Learned estimates of DFT results for materials that may not exist.

ML-r2SCAN with HSE06 band edges run on IrSi on O-terminated diamond(001) (remark: this method failed a lab check) finished: electron barrier = 3.2 eV
ML-r2SCAN with HSE06 band edges run on ScRh3 on Ge(110) (remark: this method failed a lab check) finished: electron barrier = 0.6 eV
ML-r2SCAN with HSE06 band edges run on AuGa/Si (001) contact, with P segregation (remark: this method failed a lab check) finished: electron barrier = 0.5 eV
ML-r2SCAN with HSE06 band edges run on Sc3RuC4/ZnS (110) contact (remark: this method failed a lab check) finished: electron barrier = 0.9 eV
ML-r2SCAN with HSE06 band edges run on Y5Si3/SiGe (110) contact (remark: this method failed a lab check) finished: electron barrier = 0.5 eV
ML-r2SCAN with HSE06 band edges run on YPt3/3C-SiC (110) contact (remark: this method failed a lab check) finished: electron barrier = 0.6 eV
ML-r2SCAN with HSE06 band edges run on HfPd3 on AlGaN2(000-1) (remark: this method failed a lab check) finished: electron barrier = 2.2 eV
ML-r2SCAN with HSE06 band edges run on Y5Si3/Ge (110) contact (remark: this method failed a lab check) finished: electron barrier = 0.5 eV
ML-r2SCAN with HSE06 band edges run on PdH on diamond(001) (remark: this method failed a lab check) finished: electron barrier = 4.4 eV
ML-r2SCAN with HSE06 band edges run on ScSb/4H-SiC (000-1) contact (remark: this method failed a lab check) finished: electron barrier = 1.8 eV
ML-r2SCAN with HSE06 band edges run on Ca2In/AlAs (001) contact (remark: this method failed a lab check) finished: electron barrier = 0.4 eV
ML-r2SCAN with HSE06 band edges run on Ta2C/Si (110) contact (remark: this method failed a lab check) finished: electron barrier = 0.3 eV
ML-r2SCAN with HSE06 band edges run on IrSi on N-terminated diamond(110) (remark: this method failed a lab check) finished: electron barrier = 2.5 eV
ML-r2SCAN with HSE06 band edges run on ScAs/SiGe (110) contact (remark: this method failed a lab check) finished: electron barrier = 0.6 eV
ML-r2SCAN with HSE06 band edges run on Au2Ga/SiGe (110) contact (remark: this method failed a lab check) finished: electron barrier = 0.9 eV
ML-r2SCAN with HSE06 band edges run on ZrIr3/Si (001) contact, with W segregation (remark: this method failed a lab check) finished: electron barrier = 0.5 eV
ML-r2SCAN with HSE06 band edges run on VIr3/GaN (000-1) contact (remark: this method failed a lab check) finished: electron barrier = 1.3 eV
ML-r2SCAN with HSE06 band edges run on HfSi2/BAs (110) contact (remark: this method failed a lab check) finished: electron barrier = 1.5 eV
ML-r2SCAN with HSE06 band edges run on Ti2Ga/GaAs (110) contact (remark: this method failed a lab check) finished: electron barrier = 0.4 eV
ML-r2SCAN with HSE06 band edges run on Hf5Si3 on O-terminated diamond(111) (remark: this method failed a lab check) finished: electron barrier = 3.1 eV
ML-r2SCAN with HSE06 band edges run on RuO2/c-BN (110) contact (remark: this method failed a lab check) finished: electron barrier = 4.4 eV
ML-r2SCAN with HSE06 band edges run on ZrRu2 on Si(110), with segregated Ti (remark: this method failed a lab check) finished: electron barrier = 0.4 eV
ML-r2SCAN with HSE06 band edges run on MoNi3 on diamond(001) (remark: this method failed a lab check) finished: electron barrier = 4.4 eV
ML-r2SCAN with HSE06 band edges run on RhTe2/InGaP2 (001) contact (remark: this method failed a lab check) finished: electron barrier = 1.0 eV